Sr2Cu(BO3)2 in P21/c, Sr migration by the interstitial mechanism, charge: 2, path: the easiest by ML-HSE06 on a learned potential's paths -> migration barrier 0.78 eV